Output of a DFT surrogate for possibly hypothetical materials (not simulated directly):

Task: estimate the ML-r²SCAN with HSE06 band edges result for Al on Si's site in Li2SiO3 (Cmc21) (in the growth that favours it most) (remark: further charges may be stable).
Answer: defect formation energy at the valence band maximum (q = -1) 3.8 eV

Task: estimate the ML-r²SCAN+rVV10 with HSE06 band edges result for a Sb(Ge) center in As3 Cd2 Ge2 P1 (C2, #5) (defect formation energy minimized over growth conditions) (remark: further charges may be stable).
Answer: defect formation energy at the valence band maximum (q = -1) 2.6 eV

Q: What does ML-r²SCAN+rVV10 with HSE06 band edges give for a N(S) center in Al12 C5 S8 (I-4, #82) (defect formation energy minimized over growth conditions) (remark: further charges may be stable)?
A: The defect formation energy at the valence band maximum (q = -1) is 3.5 eV.

Q: What does ML-r²SCAN with HSE06 band edges give for a H(i) center in Ag2 S4 Si1 Zn1 (I-4, #82) (defect formation energy minimized over growth conditions) (remark: further charges may be stable)?
A: The defect formation energy at the valence band maximum (q = -1) is 3.8 eV.

Q: What does ML-r²SCAN+rVV10 with HSE06 band edges give for a Cu(i) center in F2 N1 P1 (Cmc2_1, #36) (defect formation energy minimized over growth conditions) (remark: further charges may be stable)?
A: The defect formation energy at the valence band maximum (q = -1) is 7.3 eV.

Task: estimate the ML-r²SCAN with HSE06 band edges result for a Si(N) center in Al7 Ga1 N8 (Cm, #8) (defect formation energy minimized over growth conditions) (remark: further charges may be stable).
Answer: defect formation energy at the valence band maximum (q = -1) 10.4 eV

Task: estimate the ML-r²SCAN+rVV10 with HSE06 band edges result for a N(S) center in Bi1 S3 (P-1, #2) (defect formation energy minimized over growth conditions) (remark: further charges may be stable).
Answer: defect formation energy at the valence band maximum (q = -1) 3.7 eV

Q: What does ML-r²SCAN with HSE06 band edges give for La on Ba's site in KBa6SrBi3Te3 (R3) (in the growth that favours it most) (remark: further charges may be stable)?
A: The defect formation energy at the valence band maximum (q = -1) is 2.4 eV.

Task: estimate the ML-r²SCAN with HSE06 band edges result for an Al(La) center in Cl3 La1 (Pnma, #62) (defect formation energy minimized over growth conditions) (remark: further charges may be stable).
Answer: defect formation energy at the valence band maximum (q = -1) 6.3 eV

Q: What does ML-r²SCAN+rVV10 with HSE06 band edges give for a V(In) center in In2 S1 Te2 (R-3m, #166) (defect formation energy minimized over growth conditions) (remark: further charges may be stable)?
A: The defect formation energy at the valence band maximum (q = -1) is 2.0 eV.

Q: What does ML-r²SCAN+rVV10 with HSE06 band edges give for a Mg(Y) center in La1 Te3 Y1 (Cmcm, #63) (defect formation energy minimized over growth conditions) (remark: further charges may be stable)?
A: The defect formation energy at the valence band maximum (q = -1) is 0.7 eV.

Q: What does ML-r²SCAN with HSE06 band edges give for a Nb(i) center in Fe1 Nb1 O4 (Pnc2, #30) (defect formation energy minimized over growth conditions) (remark: further charges may be stable)?
A: The defect formation energy at the valence band maximum (q = -1) is 7.6 eV.